Estimated by a model fitted to DFT

crystal & method & remark & result \\
\hline
InGa$_{3}$N$_{4}$(010) [wurtzite (11-20)] covered by TmTl(110) & ML-predicted r²SCAN+rVV10 & this method failed a lab check: work of separation & work per unit area to separate the interface into two free surfaces 2.27 J/m^2 \\
CsAu(110) covered by hexagonal C(0001) & ML-predicted r²SCAN+rVV10 & this method failed a lab check: work of separation & work per unit area to separate the interface into two free surfaces 0.35 J/m^2 \\
Immm V3B4(001) on P3121 BiPO4(10-10) & ML-predicted r²SCAN+rVV10 & this method failed a lab check: work of separation & work per unit area to separate the interface into two free surfaces 2.4 J/m^2 \\
Hf$_{2}$Si(001) covered by NdHg(111) & ML-predicted r²SCAN+rVV10 & - & work per unit area to separate the interface into two free surfaces 2.69 J/m^2 \\
interface between Ce(001) and HfN(110) (rock salt structure) & ML-predicted r²SCAN+rVV10 & this method has passed no lab check, and failed one on pairs that react & reversible work per unit area to separate the interface into two free surfaces 3.13 J/m^2 \\
In(101) covered by Y$_{5}$Si$_{3}$(0001) & ML-predicted r²SCAN+rVV10 & - & work per unit area to separate the interface into two free surfaces 2.12 J/m^2 \\
YRh$_{2}$(111) covered by Ti$_{2}$AlN(0001) & ML-predicted r²SCAN+rVV10 & - & work per unit area to separate the interface into two free surfaces 3.7 J/m^2 \\
P4/nmm InBi(001) on Pnma CoB(001) & ML-predicted r²SCAN+rVV10 & - & work per unit area to separate the interface into two free surfaces 2.18 J/m^2 \\